Machine-learning estimates for known or invented materials (not simulated directly)

Formula; Symmetry; Case; Method; Remark; Result
orthorhombic calcium zirconate (001)/tetragonal cadmium germanium arsenide (100); -; -; ML-r2SCAN+rVV10 with HSE06 band edges; -; valence band offset of the film with respect to the substrate -3.4 eV
sodium mercury tin telluride (Na2HgSnTe4); I-42m; -; ML-r²SCAN; -; G-modulus 8 GPa
zinc selenide (ZnSe); F-43m; Mn at the Zn position (MnZn); ML-r2SCAN with HSE06 band edges; further charges may be stable; E(1+/0) - E_VBM 0.0 eV
Ti3S5Bi; P-62m; -; ML-r²SCAN; -; bulk modulus B0 52 GPa